{"formula": "film of Os (0001) on Mo-terminated MoB₂ (0001)", "xc": "ML-r2SCAN+rVV10", "remark": "this method failed a lab check", "work of separation [J/m²]": 5.97}